| crystal | symmetry | functional | estimated direct band gap [eV] |
|---|---|---|---|
| F8 Ga3 | No. 15 | ML-DFT-r2SCAN | 4.46 |